Surrogate-model predictions

- SiO2(001) (I-42d) on an InOF(011) (Fddd) substrate: ML-predicted r²SCAN+rVV10 work of separation per unit area 2.3 J m-2
- InP(111)B (F-43m) on a Na2Se(111) (Fm-3m) substrate: ML-predicted r²SCAN+rVV10 work of separation per unit area 0.7 J m-2